Neural-network predictions for possibly hypothetical materials (not first-principles results).

ML-r2SCAN+rVV10 predicts that ScGeW3 (P2_1/m) has a speed of longitudinal sound waves of 4.88 km/s.
ML-r2SCAN predicts that La<sub>2</sub>Ti<sub>5</sub>S (I4/mcm, #140) has a speed of longitudinal sound waves of 4.83 km/s.